ML estimates for real and hypothetical materials (not simulated directly):

When the (001) facet of Ti5W3 (space group P4/mmm, #123) is calculated with ML-r2SCAN, the surface energy is 1.64 J/m^2.
We ran ML-r2SCAN+rVV10 on amorphous Si0.46Na0.31K0.23O1.19 (remark: a learned potential made the glass) and found that its ρ is 2.39 g/cm^3.